Neural-network predictions (not simulated directly).

compound, symmetry, system, theory, workfunction [eV]
Y₂FeIr₂, "Immm, orthorhombic", (103)-oriented surface, ML-DFT (r2SCAN), 3.49
Sc₉Al₃O₂, "P3̄m1, trigonal", (101̄0)-oriented surface, ML-r²SCAN+rVV10, 3.58